Estimated by a model fitted to DFT

[ML-HSE06] zinc-blende ZnS, Ag_Zn substitutional defect with the As_Zn substitutional defect as its nearest neighbour: energy lowering upon pairing, Ag_Zn(-1) + As_Zn(+1) → Ag_Zn–As_Zn(0) = 0.6 eV